Wherever a method is named below, the value is a machine-learned estimate of what it would give, not a calculation or measurement. Some random noise has been added.

The dopant segregation energy (positive if the dopant prefers the semiconductor interior to every interface site) that ML-estimated DFT-r2SCAN assigns to the Pt interstitial at the SiGe(100) face beneath a layer of V3Ge (remark: an idealized interface) is -3.1 eV.
For the dopant segregation energy (positive if the dopant prefers the semiconductor interior to every interface site) of the Mo3Ge/Ge(100) heterointerface hosting interstitial Ag (remark: an idealized interface), ML-estimated DFT-r2SCAN yields -2.03 eV.
This section concerns interstitial Au at the AuZn/Si(110) interface (remark: an idealized interface), whose dopant segregation energy (positive if the dopant prefers the semiconductor interior to every interface site) in ML-estimated DFT-r2SCAN is about -1.8 eV.
The ML-estimated DFT-r2SCAN dopant segregation energy (best interface site relative to the semiconductor interior, negative if the interface is preferred) for La (fcc) on Ge(100) with substitutional C on the Ge site at the interface (remark: an idealized interface) is about -1.96 eV.
The entry for N at an interstitial site where ScNiGa2 meets Si(100) (remark: an idealized interface) records the ML-estimated DFT-r2SCAN segregation energy (final minus initial energy as the dopant leaves the semiconductor interior for the best interface site) as -2.2 eV.
The ML-estimated DFT-r2SCAN number for the segregation energy of interstitial C at the boundary between Si(111) and a film of CoSi2 (remark: an idealized interface) is -1.9 eV.
What does ML-estimated DFT-r2SCAN give for the segregation energy (dopant energy at the best interface site minus that inside the semiconductor) of Te at a site normally held by Si at an interface site in the Al/Si(111) stack (remark: an idealized interface)? -1.8 eV.
Q: What is the ML-estimated DFT-r2SCAN interfacial dopant segregation energy for As on the Ge sublattice placed at the amorphous PrYO3-on-Ge(100) interface (remark: an idealized interface; a learned potential made the glass)? A: 0.31 eV.
[ML-estimated DFT-r2SCAN] The minimum segregation energy (interface minus semiconductor interior, at the most favourable site) for the Al_Si substitutional defect sitting between the Ta2B film and the Si(110) surface (remark: an idealized interface) is -1.39 eV.
The ML-estimated DFT-r2SCAN value of the dopant segregation energy (positive if the dopant prefers the semiconductor interior to every interface site) for an interface between Mo and SiGe(100) containing one Mn atom in an interstitial position (remark: an idealized interface) is -2.7 eV.
With exchange and correlation described by ML-estimated DFT-r2SCAN, the interfacial segregation energy for an interface between TiCu2Al and Si(111) containing one S atom in an interstitial position (remark: an idealized interface) is -2.2 eV.
Turning to the Bi-on-Si substitution at the interface that Si(100) forms with ScGe (CrB type) (remark: an idealized interface), the ML-estimated DFT-r2SCAN minimum segregation energy (interface minus semiconductor interior, at the most favourable site) amounts to -1.29 eV.
Within the ML-estimated DFT-r2SCAN approximation, the dopant segregation energy (positive if the dopant prefers the semiconductor interior to every interface site) for interstitial Cl at an interface site in the amorphous Al0.6Nd0.4O1.5/Si(100) stack (remark: an idealized interface; a learned potential made the glass) takes the value -3.0 eV.
The ML-estimated DFT-r2SCAN result for the best-site segregation energy (interface minus semiconductor interior) of one Sc atom in an interstitial position at the amorphous Hf0.7Ga0.3O1.85/SiGe3(001) interface (remark: an idealized interface; a learned potential made the glass) is -4.2 eV.
System: BaGe on Si(100) with the W_i defect at the interface (remark: an idealized interface); functional: ML-estimated DFT-r2SCAN; dopant segregation energy (positive if the dopant prefers the semiconductor interior to every interface site): -0.6 eV.
Here the bulk-to-interface transfer energy (dopant energy at the best interface site minus that in the semiconductor) for Al occupying one Ge site sitting between the Eu film and the Ge(100) surface (remark: an idealized interface) is given by ML-estimated DFT-r2SCAN as about -0.81 eV.
Within ML-estimated DFT-r2SCAN, the segregation energy (negative when the best interface site is more stable than a site inside the semiconductor) for the V5Si3/Ge(100) interface with the Cl interstitial (remark: an idealized interface) comes to -3.77 eV.
